Estimates for ideal, clean interfaces

| compound | method | remark | result |
|---|---|---|---|
| Al(001) in contact with calcium hexaboride-structured YB6(111) | estimated r2SCAN+rVV10 | this method has passed no lab check, and failed one on pairs that react | work of separation (WoS) 1.63 J m⁻² |
| F-43m ZnS(100) on P-4m2 Ga2AsP(112) [zincblende (110)] | estimated r2SCAN+rVV10 | - | work of interfacial separation 1.02 J m⁻² |
| Pm-3m NbO(100) on P63/mmc V2AlC(0001) | estimated r2SCAN+rVV10 | - | work of interfacial separation 4.36 J m⁻² |
| TiGe2(010) [Fddd] with a Zr2Ni(101) [I4/mcm] overlayer | estimated r2SCAN+rVV10 | - | work of interfacial separation 3.09 J m⁻² |
| SrS(100) [Fm-3m] with a LaGa2(10-12) [P6/mmm] overlayer | estimated r2SCAN+rVV10 | this method failed a lab check: work of separation | work of interfacial separation 0.9 J m⁻² |
| Pd(111) in contact with TaN-ended ε-Fe2N-structured Ta2N(−12−11) | estimated r2SCAN+rVV10 | this method has passed no lab check, and failed one on pairs that react | work of separation (WoS) 4.57 J m⁻² |
| Pd(111) [Fm-3m] with a ZrTe(10-10) [P-6m2] overlayer | estimated r2SCAN+rVV10 | - | work of interfacial separation 2.04 J m⁻² |
| P-3m1 NiTe2(0001) on P63mc ZnO(0001)A | estimated r2SCAN+rVV10 | this method failed a lab check: work of separation | work of interfacial separation 0.84 J m⁻² |
| Ir(100) [Fm-3m] with a TmTl(111) [Pm-3m] overlayer | estimated r2SCAN+rVV10 | - | work of interfacial separation 4.14 J m⁻² |
| PbTiO3(100) [P4mm] with a Ti(10-11) [P63/mmc] overlayer | estimated r2SCAN+rVV10 | this method failed a lab check: work of separation | work of interfacial separation 3.48 J m⁻² |
| ZnSe(110) [F-43m] with an AlInAs2(112) [P-4m2] [zincblende (110)] overlayer | estimated r2SCAN+rVV10 | - | work of interfacial separation 1.35 J m⁻² |
| TiSi2(111) [Fddd] with a HfSi2(001) [Cmcm] overlayer | estimated r2SCAN+rVV10 | - | work of interfacial separation 2.23 J m⁻² |